At the ML-HSE06 level, GeWO4 in C2/m shows an estimated Eg (direct) of 1.36 eV.

At the ML-r2SCAN+rVV10 level, tetragonal AgIn5Se8 (001) covered by hexagonal Mg (0001) shows an interface dipole (ID) of -1.08 eV.

According to ML-r2SCAN, SrCo in Pnma has a Pugh's ductility index (B/G) of 1.96.

According to ML-r2SCAN+rVV10, Sr2In2S5 in Pca2_1 has a universal anisotropy index A^U of 0.39.